Neural-network predictions (not calculations)

* P63/mmc MoSe2(0001) on Fdd2 PtF4(100): ML-r2SCAN+rVV10 (remark: this method failed a lab check) interface separation energy 0.51 J m⁻²
* C2/m TaAs2(20-1) on P63mc InN(0001)A: ML-r2SCAN+rVV10 (remark: this method failed a lab check) interface separation energy 2.27 J m⁻²
* Pm-3m YAg(110) on 4H SiC(11-20): ML-r2SCAN+rVV10 (remark: this method failed a lab check) interface separation energy 2.77 J m⁻²
* BaHfN2(001)/barium stannate (110) junction: ML-r2SCAN+rVV10 (remark: this method failed a lab check) interface separation energy 0.87 J m⁻²